# Approximate values from a learned model

compound  space group  case  method  remark  result
Be4SiN4  P-1, triclinic  neutral V_N center, N-rich chemical potentials  ML-r2SCAN  -  formation energy 5.49 eV
NbNiP  Pnma, orthorhombic  -  ML-r2SCAN  -  phonon-limited resistivity at 300 K 35.2 μΩ cm
InSb  F-43m, cubic  In_i center, at the allowed chemical potentials that minimize its formation energy  ML-r2SCAN+rVV10 with HSE06 band edges  further charges may be stable  formation energy with Fermi level in mid gap 1.19 eV
HfOSe  P213  -  ML-r2SCAN  -  static dielectric constant 17.2
amorphous Zr64W21Y15 oxynitride with 51% N  -  -  ML-r2SCAN+rVV10  a learned potential made the glass  formation energy -2.40 eV/atom
As2Te2S  R3, rhombohedral  -  ML-HSE06+D3  -  predicted band gap 1.30 eV
a-Ti0.35La0.34Ca0.31O1.303N0.145  -  -  ML-r2SCAN+rVV10  a learned potential made the glass  formation energy -3.29 eV/atom
LaZn7  Immm, orthorhombic  (110) face  ML-RPBE  -  adsorption energy of OH by RPBE -1.03 eV